Properties predicted by machine learning for real and hypothetical materials (not calculations):

We ran an ML model of a dielectric-dependent hybrid with spin–orbit coupling on YInO3/LaAl0.25Lu0.75O3, coherently strained to (001)-oriented BaGeO3 (remark: this method failed a lab check) and found that its hole barrier from the first layer into the second is -0.3 eV. When SrZr3N5 (space group R3) is calculated with ML-r²SCAN, the predicted band gap is 0.0 eV. We ran ML-r²SCAN on Sc3Ba6Br2ClO9 (space group P-1) and found that its electronic permittivity is 3.8. We ran ML-HSE06 on PbZnNbCsF11 (space group P-1) and found that its electronic permittivity is 2.3. We ran ML-r²SCAN on La2O3-SrO-SiO2 glass (34.2 mol% La2O3 and 29.5 mol% SiO2, balance SrO) (remark: a learned potential made the glass) and found that its formation energy is -3.4 eV/atom. When C14H15Cl2NS (space group P-1) is calculated with ML-r2SCAN+rVV10, the bulk modulus is 11 GPa. We ran ML-r²SCAN on InAuZn2O4 (space group P-1) (remark: without LO-TO splitting) and found that its highest zone-center phonon frequency is 652 cm-1. When Al2Ag2TeS3 (space group C2) is calculated with ML-r²SCAN (remark: without LO-TO splitting), the highest zone-center phonon frequency is 434 cm-1. When AlRb2KO3 (space group P4bm) is calculated with ML-r2SCANh (remark: without LO-TO splitting), the highest zone-center phonon frequency is 802 cm-1. When 1L-SnS supported on RuO2(110) is calculated with ML-r2SCAN+rVV10, the unrelaxed work of separation is 1.9 J/m². When WNb2Ta3O12 (space group R3) is calculated with ML-HSE06, the predicted band gap is 0.8 eV. When AlPSb (Sb fraction 0.75)/Hg0.5Zn0.1875Mg0.3125S0.1875Se0.8125, coherently strained to (110)-oriented InP is calculated with ML-HSE06 with spin–orbit coupling (remark: this method failed a lab check), the electron barrier from the first layer into the second is -0.9 eV. We ran ML-r2SCAN+rVV10 with HSE06 band edges on a vacant Se site in Al3LiNa2Se6 (space group P-1) (remark: further charges may be stable) and found that its transition level above valence band (0/-1) is 3.2 eV. We ran ML-r²SCAN on NbIr3 on ZnSe(110) and found that its interface energy is 1.7 J/m². When a film of ZrS3(001) on SrTe(100) is calculated with ML-r2SCAN+rVV10 with HSE06 band edges, the valence offset (film less substrate) is -1.8 eV. When the (001) facet of TaTe2 (space group P21/m) is calculated with ML-r2SCAN+rVV10, the work function is 4.9 eV.